Read every value below as a machine-learned estimate of what the stated method would give, not as a calculation or measurement. Some random noise has been added.

Question: For the palladium(001)/yttrium oxyfluoride (0001) (rhombohedral oxyfluoride structure) stack with 4.0e14 atoms/cm² of aluminum between the layers (remark: this method failed a lab check: a work of adhesion's change between two substrates), what is the work of adhesion (energy per area to part the interface into relaxed surfaces, leaving the impurity where the energy is lower) in estimated r2SCAN+rVV10? Answer: 1.0 J m⁻².
Our estimated r2SCAN+rVV10 estimate of the relaxed separation work for the platinum(111)/ruthenium dioxide (100) (rutile structure) stack with aluminum at a dose of 1.2e15 cm^-2 between the layers (remark: this method has passed no lab check, and failed one on pairs that react) is 3.9 J m⁻².
Checked the estimated r2SCAN+rVV10 relaxed work of separation (cost per unit area of detaching the film, with the impurity on the more favourable face) for an overlayer of iridium(111) on zinc gallate (001) (spinel structure) with carbon at a coverage of 0.38 ML at the buried interface (remark: this method failed a lab check: a work of adhesion's change between two substrates) and got 0.93 J m⁻².
In estimated DFT-r2SCAN, the relaxed film-substrate work of separation associated with the platinum(001)/zinc oxide (10-10) (wurtzite structure) interface with sulfur at 1/4 monolayer coverage (remark: not checked against measurements) is 0.4 J m⁻².
The table lists the estimated r2SCAN+rVV10 relaxed separation work (lower of the values for leaving the impurity on the film or on the substrate) for indium(101) on B-terminated dimolybdenum boride (001) (CuAl2 structure) with magnesium at an areal density of 8.2 nm^-2 between them (remark: this method has passed no lab check, and failed one on pairs that react) as 1.80 J m⁻².
The entry for the copper(001)/tantalum(V) nitride (110) (pseudobrookite structure) boundary decorated with carbon at 1/3 monolayer coverage (remark: not checked against measurements) records the estimated DFT-r2SCAN work of separation as about 1.07 J m⁻².
For the relaxed adhesion energy (work per area to split the interface, minimized over which surface keeps the impurity) for the tungsten(110)-on-zinc oxide (10-10) (wurtzite structure) interface carrying 0.21 ML of nitrogen (remark: not checked against measurements), the estimated DFT-r2SCAN value is 1.41 J m⁻².
The estimated r2SCAN+rVV10 result for the work of separation of lead(001) on rhodium silicide (110) (FeSi structure) with a sheet density of 8.6e14 nitrogen atoms per cm² trapped beneath the film (remark: this method has passed no lab check, and failed one on pairs that react) is about 1.14 J m⁻².
Estimated separation energy per unit area (after relaxation, impurity kept on the side that minimizes the energy) for gold(111)/beryllium oxide (11-20) (wurtzite structure) with boron at a dose of 2.0e14 cm^-2 between film and substrate (remark: not checked against measurements) (estimated DFT-r2SCAN): 0.3 J m⁻².
The work of separation obtained with estimated r2SCAN+rVV10 for an overlayer of ruthenium aluminide (110) on B-terminated zirconium diboride (0001) (aluminium diboride structure) with titanium at a dose of 7.3e14 cm^-2 at the buried interface (remark: this method has passed no lab check, and failed one on pairs that react) is 4.2 J m⁻².
Using estimated r2SCAN+rVV10, we find that the interfacial work of separation for hafnium nitride (110) (rock salt structure) covered first with hydrogen at an areal density of 12.7 nm^-2 and then with tungsten(110) (remark: this method has passed no lab check, and failed one on pairs that react) is 3.0 J m⁻².
For the rhodium(111)/lithium carbonate (001) (zabuyelite structure) interface with fluorine at an areal density of 9.7 nm^-2 (remark: not checked against measurements), we find the estimated DFT-r2SCAN work of adhesion (energy per area to part the interface into relaxed surfaces, leaving the impurity where the energy is lower) to be 0.30 J m⁻².
As for CuAu(101) bonded to tin dioxide (101) (rutile structure) with oxygen at an areal density of 8.8 nm^-2 in between (remark: not checked against measurements), the interfacial work of separation with estimated DFT-r2SCAN comes out at 0.87 J m⁻².
The relaxed work of separation for the aluminum(111)/magnesium fluoride (110) (rutile structure) interface after the addition of hydrogen at a dose of 1.3e15 cm^-2 (remark: this method failed a lab check: a work of adhesion's change between two substrates), according to estimated r2SCAN+rVV10, is 0.3 J m⁻².
